ML estimates for materials that may not exist:

formula	symmetry	case	functional	change in total magnetic moment [Bohr magnetons]
BaAs4Sn6	I-42m	neutral Ba vacancy, Ba-rich	ML-r2SCAN	0.00